Within ML-r²SCAN+U, monoclinic NaMo$_{3}$O$_{8}$ in C2/m, #12 is found to have an average electron effective mass of 2.2 m_e. monoclinic Tl$_{3}$HIBr in P2$_{1}$, #4 was studied in ML-r²SCAN+rVV10, where its average electron effective mass equals 0.5 m_e. Cd5(BO3)3I in Cm was studied in ML-DFT (r2SCAN), where its average electron effective mass equals 0.4 m_e. rhombohedral CaMn$_{3}$(CO$_{3}$)$_{4}$ in R32, #155 was studied in ML-DFT (r2SCAN), where its average electron effective mass equals 2.3 m_e. triclinic CaLaMnSnO$_{6}$ in P1, #1 was studied in ML-DFT (r2SCAN), where its average electron effective mass equals 1.6 m_e. monoclinic C$_{16}$H$_{12}$Ge$_{4}$O$_{4}$Zn in C2/c, #15 was studied in ML-r²SCAN+rVV10, where its average electron effective mass equals 3 m_e. monoclinic W$_{2}$(PO$_{4}$)$_{3}$ in P2$_{1}$/c, #14 was studied in ML-DFT (r2SCAN), where its average electron effective mass equals 7 m_e. monoclinic Bi$_{2}$PdF$_{8}$ in C2/m, #12 was studied in ML-r²SCAN+U+rVV10, where its average electron effective mass equals 8 m_e. tetragonal SrMnGe$_{2}$O$_{6}$ in P4/mmm, #123 was studied in ML-r²SCAN+U, where its average electron effective mass equals 0.3 m_e. BaSn2(BO3)2 in P-3 was studied in ML-r²SCAN+rVV10, where its average electron effective mass equals 0.9 m_e. monoclinic CsLiSnSe$_{2}$ in C2/m, #12 was studied in ML-r²SCAN+rVV10, where its average electron effective mass equals 0.4 m_e. Within ML-r²SCAN+rVV10, rhombohedral KNa$_{2}$LaBr$_{6}$ in R3, #146 is found to have an average electron effective mass of 48 m_e. Within ML-r²SCAN+rVV10, monoclinic RbKCa$_{4}$Cl$_{10}$ in C2/m, #12 is found to have an average electron effective mass of 0.6 m_e. Within ML-r²SCAN+rVV10, monoclinic antimony oxybromide (SbOBr) in C2, #5 is found to have an average electron effective mass of 0.6 m_e. Within ML-DFT (r2SCAN), triclinic B$_{44}$C$_{3}$ in P$\bar{1}$, #2 is found to have an average electron effective mass of 1.1 m_e. orthorhombic KCsSbF$_{5}$ in Cmcm, #63 was studied in ML-DFT (r2SCAN), where its average electron effective mass equals 1.3 m_e. tetragonal Be$_{2}$GeSnN$_{4}$ in I$\bar{4}$, #82 was studied in ML-DFT (r2SCAN), where its average electron effective mass equals 0.3 m_e. monoclinic Rb$_{4}$Na$_{6}$Cd$_{5}$Ge$_{10}$O$_{30}$ in C2/m, #12 was studied in ML-DFT (r2SCAN), where its average electron effective mass equals 0.4 m_e. Within ML-r²SCAN+rVV10, C21H13NO in P-1 is found to have an average electron effective mass of 6 m_e. Cr2Ti6O15 in Cc was studied in ML-r²SCAN+U, where its average electron effective mass equals 4 m_e. monoclinic C$_{12}$I$_{18}$BaN$_{8}$O$_{10}$ in C2, #5 was studied in ML-r²SCAN+rVV10, where its average electron effective mass equals 5 m_e. hexagonal Ni$_{6}$FeO$_{7}$ in P6$_{3}$/mmc, #194 was studied in ML-r²SCAN+U, where its average electron effective mass equals 2.1 m_e. Ge3Mo2O12 in P3m1 was studied in ML-r²SCAN+rVV10, where its average electron effective mass equals 4 m_e. monoclinic Mg$_{5}$Se$_{3}$S$_{2}$ in C2, #5 was studied in ML-r²SCAN+rVV10, where its average electron effective mass equals 0.26 m_e.